Surrogate-model predictions

[ML-r²SCAN+rVV10] CoAl (110)/molybdenum disilicide-type MoSi2 (101) (remark: this method has passed no lab check, and failed one on pairs that react): interfacial cleavage energy = 4.18 J m⁻²
[ML-r²SCAN+rVV10] B6P (01-12) (R-3m)/Sc2O2S (0001) (P63/mmc) junction: work of separation (WoS) = 1.84 J m⁻²
[ML-r²SCAN+rVV10] FeCo (110) (Pm-3m)/BaSiF6 (11-20) (R-3m) junction (remark: this method failed a lab check: work of separation): work of separation (WoS) = 0.48 J m⁻²
[ML-r²SCAN+rVV10] I4/mmm Pt2Si(100) on Pm-3m RuAl(100): work of separation (WoS) = 4.11 J m⁻²
[ML-r²SCAN+rVV10] Mo3Si (100) (Pm-3n)/W5Si3 (100) (I4/mcm) junction: work of separation (WoS) = 4.05 J m⁻²
[ML-r²SCAN+rVV10] Tm (10-11) (P63/mmc)/Tb (0001) (P63/mmc) junction: work of separation (WoS) = 2.04 J m⁻²
[ML-r²SCAN+rVV10] Pb (100) (Fm-3m)/Ar (111) (Fm-3m) junction (remark: this method failed a lab check: work of separation): work of separation (WoS) = 0.15 J m⁻²
[ML-r²SCAN+rVV10] Cmcm CaTi2O4(010) on Pnnm CuSe2(001): work of separation (WoS) = 2.26 J m⁻²